These calculated values have been blurred a little, so none is exact

The Ge-S pair (Ge_Si–S_Si) in silicon-I was studied in approximate HSE06 hybrid DFT, where its binding energy of the complex for Ge_Si^{0} + S_Si^{0} -> (Ge_Si–S_Si)^{0} (positive = bound) equals 0.18 eV.

Within approximate HSE06 hybrid DFT, the Al-vacancy pair (Al_Ga–V_Ga) in α-gallium nitride is found to have a binding energy of the complex for Al_Ga^{0} + V_Ga^{0} -> (Al_Ga–V_Ga)^{0} (positive = bound) of -0.1 eV.

Within approximate HSE06 hybrid DFT, the B-Te pair (B_Ga–Te_As) in zincblende gallium arsenide [F-43m] is found to have a binding energy of the complex for neutral pair from neutral constituents (positive = bound) of 0.28 eV.

Within approximate HSE06 hybrid DFT, Sb on Ge's site next to Si on Ge's site in diamond-cubic Ge [Fd-3m] is found to have a binding energy of the complex for E_F at midgap (positive = bound) of -0.01 eV.

The C-N pair (C_Si–N_C) in 3C-silicon carbide was studied in approximate HSE06 hybrid DFT, where its binding energy of the complex for C_Si^{0} + N_C^{1+} -> (C_Si–N_C)^{1+} (positive = bound) equals 0.23 eV.

C on O's site next to Y on Zr's site in HfZrO4 [Pc] (an ordered alloy) was studied in approximate HSE06 hybrid DFT, where its binding energy of the complex for C_O^{3+} + Y_Zr^{1-} -> (C_O–Y_Zr)^{2+} (positive = bound) equals 1.16 eV.

Within approximate HSE06 hybrid DFT, the F-vacancy pair (F_O–V_Al) in sapphire (alumina) (remark: F_O–v_Al(+3) can rearrange into a lower defect; the host may rearrange around F_O–v_Al(+3); v_Al(+2) can rearrange into a lower defect; the host may rearrange around v_Al(+2); v_Al can rearrange into a lower defect) is found to have a binding energy of the complex for F_O^{1+} + V_Al^{2+} -> (F_O–V_Al)^{3+} (positive = bound) of 0.28 eV.

The B-Li pair (B_Mg–Li_Mg) in MgO (magnesium oxide) [Fm-3m] was studied in approximate HSE06 hybrid DFT, where its binding energy of the complex for B_Mg^{1+} + Li_Mg^{0} -> (B_Mg–Li_Mg)^{1+} (positive = bound) equals 0.66 eV.